Recall: the ML-estimated bandgap of SnS₁.₀₄Se₀.₉₆ is 2.03 electronvolts.
Moreover, SnFeTl₂Se₄ has an ML-estimated ΔH_f of -0.43 eV/atom.